Estimated by a model fitted to DFT

ML-predicted HSE06 gives the first-neighbour pair formed by In at a site normally held by Zn and Zr on the Zn sublattice in zinc-blende ZnTe an energy lowering upon pairing, In_Zn(+1) + Zr_Zn(+2) → In_Zn–Zr_Zn(+3) of -0.52 eV.